Estimates from a network trained on simulations for possibly hypothetical materials

[ML-r2SCAN meta-GGA] Ba1 Ga2 Si1 Zn1 (#44): interband ε2 (0.75 eV) = 31.9